Properties predicted by machine learning

[ML-r2SCAN+rVV10 and r2SCAN] DyYNb6S12 [No. 4]: highest thickness-shear piezoelectric coupling K² = 0.9 %
[ML-r2SCAN] SrAg2GeSe4 [No. 40]: highest thickness-shear piezoelectric coupling K² = 1.9 %
[ML-r2SCAN and PBEsol+U] Mg2Fe2OTe3 [No. 115]: highest thickness-shear piezoelectric coupling K² = 1.5 %
[ML-r2SCAN+rVV10 and r2SCAN] Sr2MgBi2 [No. 36]: highest thickness-shear piezoelectric coupling K² = 15.7 %
[ML-r2SCAN] Zn8Se7S [F-43m]: highest thickness-shear piezoelectric coupling K² = 0.0 %
[ML-r2SCAN] Nd2MgSnO6 [No. 146]: highest thickness-shear piezoelectric coupling K² = 7.5 %
[ML-r2SCAN+U and HSE06] Sc2LuCrO6 [No. 146]: highest thickness-shear piezoelectric coupling K² = 1.9 %
[ML-r2SCAN] In7RhSiO8 [No. 216]: highest thickness-shear piezoelectric coupling K² = 4.7 %
[ML-r2SCAN] La3Ge6N11 [No. 100]: highest thickness-shear piezoelectric coupling K² = 2.4 %
[ML-r2SCAN+rVV10 and r2SCAN] CdSb2F12 [C2]: highest thickness-shear piezoelectric coupling K² = 2.5 %
[ML-r2SCAN+U and HSE06] Co5GaS8 [No. 216]: highest thickness-shear piezoelectric coupling K² = 0.2 %
[ML-r2SCAN] HgLa2S4 [No. 122]: highest thickness-shear piezoelectric coupling K² = 5.1 %